{"compound": "amorphous 64.9HfO₂–20.9P₂O₅–14.2Ta₂O₅ (mol%)", "method": "ML-r²SCAN", "remark": "a learned potential made the glass", "static dielectric constant ε_0": 11.5}
{"compound": "RbBi₄O₂N₃ (0001) surface", "space_group": "#166", "method": "ML-r2SCAN+rVV10", "surface energy per unit area [J/m²]": 0.29}